Machine-learning estimates for materials that may not exist

compound	symmetry	theory	maximum shear piezoelectric response d_shear [pC/N]
ordered GaSn0.5Si0.5P2	I-4	ML-r2SCAN	4.5